orthorhombic Mn2NiPt3 [Cmmm]; ML-HSE; predicted band gap E_g 0.00 eV
monoclinic K2LaAg(BO3)2 [P2_1/c]; ML-HSE; predicted band gap E_g 4.21 eV
triclinic Pd(NbO4)(OH) [P-1]; ML-HSE; predicted band gap E_g 2.26 eV
triclinic C12H16Br2O2 [P-1]; ML-HSE; predicted band gap E_g 4.33 eV
rhombohedral HfV(BO3)2 [R-3]; ML-HSE; predicted band gap E_g 3.46 eV
orthorhombic BiZnReO6 [P2_12_12]; ML-HSE; predicted band gap E_g 3.28 eV
Mg13Ga2O16 [C2/m]; ML-HSE; predicted band gap E_g 5.89 eV
Ba5P6Rh6 [P-1]; ML-HSE; predicted band gap E_g 0.00 eV